Estimates for ideal, clean interfaces

compound  method  remark  work of separation per unit area [J/m^2]
Nb2GaC (10-10)/Nb2B3 (010) stack  estimated r2SCAN+rVV10  -  3.93
CuInSe2 (110)/Ca3SnO (110) stack  estimated r2SCAN+rVV10  -  1.38
Pmmn Ag3Sn(100) on P-31c Ti6O(10-10)  estimated r2SCAN+rVV10  -  3.21
NbGe2 (10-10)/TiSi (210) stack  estimated r2SCAN+rVV10  -  2.62
CrO2 (101)/TaN (10-10) [P-62m] stack  estimated r2SCAN+rVV10  -  3.81
V2AlC (0001)/LaNi2 (100) stack  estimated r2SCAN+rVV10  -  3.65
V3S (100)/PdSi (111) stack  estimated r2SCAN+rVV10  -  3.04
Al (100)/Ag2ZnSnS4 (001) stack  estimated r2SCAN+rVV10  this method failed a lab check: work of separation  1.01
IrO2 (110)/CdTe (100) stack  estimated r2SCAN+rVV10  this method failed a lab check: work of separation  1.34
Fddd TiGe2(010) on R-3c Fe2O3(0001)  estimated r2SCAN+rVV10  this method failed a lab check: work of separation  1.84
Au (110)/InP (100) stack  estimated r2SCAN+rVV10  this method failed a lab check: work of separation  2.13
P6/mmm VB2(10-12) on Pnma Cr3C2(001)  estimated r2SCAN+rVV10  -  4.86
YSb (100)/RuO2 (101) stack  estimated r2SCAN+rVV10  -  2.06
Pd2Ge (10-10)/TiRe (100) stack  estimated r2SCAN+rVV10  -  4.29
LaRu2 (110)/Ge (110) stack  estimated r2SCAN+rVV10  this method failed a lab check: work of separation  3.02
Cu3Al (100)/V3Sn (110) stack  estimated r2SCAN+rVV10  -  4.09
WTe2 (001)/PbS (100) stack  estimated r2SCAN+rVV10  this method failed a lab check: work of separation  0.33
PtTe (0001)/RhSi (100) stack  estimated r2SCAN+rVV10  -  1.22
rhombohedral InSe (0001)/BeS (111)B stack  estimated r2SCAN+rVV10  -  0.38
V3B2 (100)/CsCl (110) stack  estimated r2SCAN+rVV10  this method failed a lab check: work of separation  1.12
F-43m ErNiSb(110) on I-42d CdGeAs2(101)  estimated r2SCAN+rVV10  -  1.52
TiC (100)/Ge4As2Te7 (0001) stack  estimated r2SCAN+rVV10  this method failed a lab check: work of separation  0.53
NiGe (001)/InPO4 (011) stack  estimated r2SCAN+rVV10  this method failed a lab check: work of separation  1.25
Fm-3m Pb(110) on Pnma Ca2Ge(100)  estimated r2SCAN+rVV10  this method failed a lab check: work of separation  1.21